ML estimates for materials that may not exist (not simulated directly)

| crystal | symmetry | method | bulk modulus B [GPa] |
|---|---|---|---|
| Ta3ScN6 | P1, triclinic | ML-r²SCAN | 240 |
| Zr6IrP2 | P-62m | ML-r²SCAN | 143 |
| EuPdTi | Pnma | ML-r2SCAN+rVV10 | 72 |
| Fe12NaAs6 | P-31m, trigonal | ML-r²SCAN | 82 |